ML-r2SCAN gives Ta2V4Au3C3 (C2/c) a ħω_p of 3.0 eV.
ML-r2SCAN gives Mn3Pt (P63/mmc) a ħω_p of 3.5 eV.
ML-r2SCAN, from the Fermi surface gives In2Te (C2/m) a mean intraband plasma frequency of 4.3 eV.
ML-r2SCAN predicts that Pt2Zn3Si2 (P6_3/mmc) has a ħω_p of 5.7 eV.
ML-r2SCAN gives WFeAl2 (Pmmm) a ħω_p of 3.6 eV.
ML-r2SCAN+rVV10 gives Nb2CSeS (P3m1) a ħω_p of 2.7 eV.
ML-r2SCAN+rVV10 gives Y5Ta2Ga2S13 (C2/m) a ħω_p of 1.2 eV.
ML-r2SCAN gives Ba2Mn6Ga4Si8Ni7 (C2) a ħω_p of 1.8 eV.
ML-r2SCAN predicts that HoZnSn2 (P4/nmm) has a ħω_p of 5.2 eV.
ML-r2SCAN, from the Fermi surface predicts that Hf2Ta3Si3AgW2 (Pc) has a mean intraband plasma frequency of 2.7 eV.
ML-r2SCAN predicts that MoCr2Rh9 (P4/mmm) has a ħω_p of 5.1 eV.
ML-r2SCAN predicts that MnNi6Pt2Rh (P63/mmc) has a ħω_p of 4.7 eV.